Predictions of a model fitted to DFT for possibly hypothetical materials (not simulated directly).

ML-r²SCAN run on Ca3Sr2Se3S2 (No. 148), 300 K finished: isotopically pure lattice thermal conductivity = 6.1 W/(m K)
ML-r²SCAN run on GaScMg5SbN7 (No. 9), temperature: 300 finished: mean lattice thermal conductivity with one isotope of each element at 300 K by the Boltzmann equation in r2SCAN = 28.5 W/(m K)
ML-r²SCAN run on In3BiTe6 (No. 34), 300 K finished: isotopically pure lattice thermal conductivity = 0.56 W/(m K)
ML-r²SCAN run on Zn2Ca2O2SeS (No. 156), 300 K finished: isotopically pure lattice thermal conductivity = 5.7 W/(m K)
ML-r²SCAN run on AuCd2AgO4 (No. 12), temperature: 300 finished: mean lattice thermal conductivity with one isotope of each element at 300 K by the Boltzmann equation in r2SCAN = 9.4 W/(m K)
ML-r²SCAN run on TlPaO4 (I41/a), temperature: 300 finished: mean lattice thermal conductivity with one isotope of each element at 300 K by the Boltzmann equation in r2SCAN = 2.64 W/(m K)
ML-r²SCAN run on Ra5Nb4O15 (P-3m1), at 300 K finished: isotopically pure lattice thermal conductivity = 2.36 W/(m K)
ML-r²SCAN run on BaBiBO6Te (No. 146), 300 K finished: isotopically pure lattice thermal conductivity = 1.26 W/(m K)
ML-r²SCAN+U run on Ba2FeAsO6 (Fm-3m), at 300 K finished: isotopically pure lattice thermal conductivity = 6.7 W/(m K)
ML-r²SCAN+rVV10 run on Li4ZnGe2Te3S4 (Cc), at 300 K finished: isotopically pure lattice thermal conductivity = 3.18 W/(m K)
ML-r²SCAN run on WSbO5 (No. 14), temperature: 300 finished: mean lattice thermal conductivity with one isotope of each element at 300 K by the Boltzmann equation in r2SCAN = 5.8 W/(m K)
ML-r²SCAN+rVV10 run on La5LiTe8 (No. 216), 300 K finished: isotopically pure lattice thermal conductivity = 1.10 W/(m K)
ML-r²SCAN run on Ag2LiBiO3 (P213), temperature: 300 finished: mean lattice thermal conductivity with one isotope of each element at 300 K by the Boltzmann equation in r2SCAN = 0.97 W/(m K)
ML-r²SCAN+rVV10 run on NaKCs2Te2 (No. 72) finished: mean lattice thermal conductivity with one isotope of each element at 300 K by the Boltzmann equation in r2SCAN = 0.82 W/(m K)
ML-r²SCAN run on FeP2O6 (Pmna), at 300 K finished: isotopically pure lattice thermal conductivity = 4.3 W/(m K)
ML-r²SCAN run on Bi7Na3O12 (No. 2) finished: mean lattice thermal conductivity with one isotope of each element at 300 K by the Boltzmann equation in r2SCAN = 0.89 W/(m K)